Estimated by a model fitted to DFT

Pd₃Te₂(021) [Cmcm]/Ti₃Al(0001) [P6₃/mmc] junction; surrogate r2SCAN+rVV10; ideal work of separation: 3.45 J/m²
I4/mcm Hf2Si(101) on P63/mmc Sr(10-11); surrogate r2SCAN+rVV10; ideal work of separation: 1.54 J/m²
Ta₂B(001) [I4/mcm]/Co₂FeSi(100) [Fm-3m] junction; surrogate r2SCAN+rVV10; ideal work of separation: 5.48 J/m²
CoAl(100) [Pm-3m]/Pt₂Si₃(0001) [P6₃/mmc] junction; surrogate r2SCAN+rVV10; ideal work of separation: 5.07 J/m²